Machine-learning estimates for possibly hypothetical materials.

Calculations on a (4 1 0)-oriented Ba2Rh4Sc surface (Pnma) with an ML model of the study of adsorption in HSE06+D4 (starting from r²SCAN's structures) yield an adsorption energy E_ads of CO calculated using HSE06 with the D4 dispersion correction of -2.91 eV.

With ML-RPBE, we obtain for a (0 0 1)-oriented As4Mn4NaPd3 surface (P4/nmm) a RPBE adsorption energy of CO of -0.37 eV.

Calculations on the (100) surface of Si10Mo5Ir2Rh3 (Cmmm) with an ML model of the study of adsorption in HSE06+D4 (starting from r²SCAN+rVV10's structures) yield an adsorption energy of sulfur from HSE06 with the D4 dispersion correction of -1.74 eV.

With ML-r2SCAN, we obtain for the (10-17) surface of Ag3ScGeO5 (R-3m) a H adsorption energy (r2SCAN) of -0.39 eV.

With an ML model of the study of adsorption in HSE06 (starting from r²SCAN's structures), we obtain for a (1 1 1)-oriented Ba2GeO6Sn surface (Fm-3m) a ΔE_F* (HSE06) of 0.16 eV.

Calculations on a (1 1 0)-oriented DyHoMoO6 surface (C2/c) with an ML model of the study of adsorption in HSE06+D4 (starting from r²SCAN's structures) yield an adsorption energy E_ads of OH calculated using HSE06 with the D4 dispersion correction of 1.33 eV.

With ML-r2SCAN, we obtain for a (0 0 1)-oriented Cr4In2Ru9Ta6V6 surface (C2/m) a *OOH adsorption energy ΔE from r2SCAN of 2.99 eV.

With ML-RPBE, we obtain for a (0 0 1)-oriented As2Au3CuSe2 surface (P-4m2) a RPBE adsorption energy of CO of -0.33 eV.

Calculations on a (10-11)-oriented Au2Ge2LaMg2 surface (R-3m) with an ML model of the study of adsorption in HSE06 (starting from r²SCAN's structures) yield a ΔE_F* (HSE06) of -1.99 eV.

With an ML model of the study of adsorption in HSE06+D4 (starting from r²SCAN's structures), we obtain for a (0 1 2)-oriented Ag2LiNi4 surface (Fmmm) an adsorption energy E_ads of CH3 calculated using HSE06 with the D4 dispersion correction of 0.25 eV.

Calculations on a (0 0 1)-oriented As2Bi4Hg4O3S5 surface (P2_12_12) with ML-RPBE yield a RPBE adsorption energy of H of 0.47 eV.

Calculations on a (0 0 1)-oriented Mn3Pt12Ru surface (P4/mmm) with an ML model of the study of adsorption in HSE06+D4 (starting from r²SCAN's structures) yield an adsorption energy of hydrogen from HSE06 with the D4 dispersion correction of -0.68 eV.

With ML-r2SCAN, we obtain for a (2 0 1)-oriented Au2HgNd2 surface (P4/mbm) a *CH3 adsorption energy ΔE from r2SCAN of 0.33 eV.

With ML-r2SCAN, we obtain for a (1 0 2)-oriented ordered GaAs0.25P0.75 surface (I-42m) a *H2O adsorption energy ΔE from r2SCAN of -0.89 eV.

Calculations on a (1 0 0)-oriented Cs2O4PbZn surface (I-4) with an ML model of the study of adsorption in HSE06+D4 (starting from r²SCAN's structures) yield an adsorption energy of fluorine from HSE06 with the D4 dispersion correction of 0.45 eV.

Calculations on a (1 1 4)-oriented Ga3SiSr2Zn4 surface (P-4m2) with ML-RPBE yield a RPBE adsorption energy of N of -0.13 eV.

Calculations on a (0001)-oriented BCS2Ti2 surface (P-3m1) with ML-r2SCAN yield a F adsorption energy (r2SCAN) of 0.95 eV.

With ML-RPBE, we obtain for a (0 0 1)-oriented AgAu5Zn surface (P4/mmm) a RPBE adsorption energy of CO of -0.12 eV.

With ML-RPBE, we obtain for a (11-20)-oriented Ga3S6Sb surface (R3) a RPBE adsorption energy of H of 0.30 eV.

With an ML model of the study of adsorption in HSE06 (starting from r²SCAN's structures), we obtain for the (100) surface of Hf2TaFe5B2 (P4/mbm) an adsorption energy E_ads of CO calculated with the HSE06 hybrid functional of -2.87 eV.

Calculations on a (1 0 0)-oriented FeMoSi2 surface (P2_1) with ML-BEEF-vdW, on RPBE's structures yield an E_ads(N) from BEEF-vdW of -0.46 eV.

Calculations on a (0001)-oriented CaO2Pb surface (P3_121) with ML-RPBE yield a RPBE adsorption energy of H of -0.26 eV.

With ML-BEEF-vdW, on RPBE's structures, we obtain for a (01-12)-oriented SeTeTi surface (P3m1) an E_ads(H) from BEEF-vdW of 0.37 eV.

With ML-r2SCAN, we obtain for a (0 0 1)-oriented Fe3GePt4 surface (Pmmm) an O adsorption energy (r2SCAN) of 0.44 eV.

With ML-r2SCAN, we obtain for the (010) surface of CaGeIn2 (Immm) a H adsorption energy (r2SCAN) of -0.01 eV.

With ML-RPBE, we obtain for a (0 1 0)-oriented AuCeFrSe3 surface (Cmcm) a RPBE adsorption energy of H of 0.54 eV.

With an ML model of the study of adsorption in HSE06 (starting from r²SCAN's structures), we obtain for a (10-14)-oriented Al5Pd3 surface (R-3m) an adsorption energy E_ads of CO calculated with the HSE06 hybrid functional of -0.68 eV.

With ML-RPBE, we obtain for a (1 0 0)-oriented Ag3Te4V surface (P-43m) a RPBE adsorption energy of H of 0.67 eV.

Calculations on the (332) surface of ZnIn4Ga (I422) with ML-RPBE yield a RPBE adsorption energy of N of 1.04 eV.

With ML-RPBE, we obtain for the (30-31) surface of V4Au2C3 (P-6m2) a RPBE adsorption energy of CO of -1.49 eV.

Calculations on a (1 3 1)-oriented DyPdSi2 surface (Cmcm) with ML-RPBE yield a RPBE adsorption energy of H of -0.10 eV.

With ML-RPBE, we obtain for a (1 2 0)-oriented FeZr4 surface (I4/m) a RPBE adsorption energy of S of -3.40 eV.